Properties predicted by machine learning for possibly hypothetical materials (not simulated directly):

Q: What does ML-r²SCAN give for the InBi–H-terminated diamond(001) interface?
A: The interfacial energy is 0.6 J m⁻².

Q: What does ML-r²SCAN give for Se as a dilute alloying solute in α-Cr?
A: The solution enthalpy referenced to the pure solute element is 1.6 eV.

Task: estimate the ML-r²SCAN result for SrAlNbO5 [C2/c] (remark: without LO-TO splitting).
Answer: highest optical phonon frequency at Γ 911 cm-1

Task: estimate the ML-r²SCAN result for the HfPt3–CdS(000-1) interface.
Answer: interfacial energy 1.1 J m⁻²

Q: What does ML-r2SCAN+rVV10 with HSE06 band edges give for the BaNb4O6(001) (P4/mmm)/KDyS2(0001) (R-3m) interface (remark: this method failed a lab check; 4f levels left out)?
A: The barrier height ΦBn is 2.5 eV.

Task: estimate the ML-r²SCAN result for O substituting for P (OP) in InP [F-43m] (remark: further charges may be stable).
Answer: charge-state transition level (+/0) referenced to the VBM 1.1 eV

Task: estimate the ML-r²SCAN result for Ba2GeS4 [P21/c].
Answer: low-frequency dielectric constant 14

Task: estimate the ML-r²SCAN result for glassy Si–N–H (29 at.% Si, 34 at.% N and 37 at.% H, ρ = 2.284 g/cm³) (remark: a learned potential made the glass).
Answer: low-frequency dielectric constant 6.0

Q: What does ML-HSE give for U2SrBa3O9 [C2]?
A: The estimated electronic band gap is 3.8 eV.

Q: What does ML-HSE06 + SOC give for the In0.5625Al0.4375As0.6875Sb0.3125/InAs heterojunction on InP(001) (remark: this method failed a lab check)?
A: The CBO (InAs relative to In0.5625Al0.4375As0.6875Sb0.3125) is -0.7 eV.

Task: estimate the ML-r2SCAN+rVV10 result for glassy Sr0.89Ga0.11O1.055 (remark: a learned potential made the glass).
Answer: energy of formation -2.8 eV atom⁻¹

Q: What does ML-r2SCAN with HSE06 band edges give for a Mg vacancy defect (VMg) in Mg5TeSe3S [P1] (in the growth that favours it most) (remark: further charges may be stable)?
A: The energy of defect formation with the Fermi level at the gap centre is 2.0 eV.

Q: What does ML-r2SCAN with HSE06 band edges give for TaRh3 on AlAs(001) (remark: this method failed a lab check)?
A: The barrier height ΦBn is 0.9 eV.

Task: estimate the ML-r2SCAN, quasi-harmonic to first order result for ZnTlBO3 [P1].
Answer: direction-averaged linear expansion coefficient αL(300 K) computed with the r2SCAN functional 12 10⁻⁶/K

Q: What does ML-r2SCAN with HSE06 band edges give for the OsO2–Ge(001) interface (remark: this method failed a lab check)?
A: The barrier height ΦBn is 0.5 eV.

Q: What does an ML model of the study of adsorption in HSE06 (starting from r2SCAN's structures) give for Sn2Al3CuLa3(10-10) surface [P-62m]?
A: The HSE06-calculated hydrogen adsorption energy ΔE_H is -0.5 eV.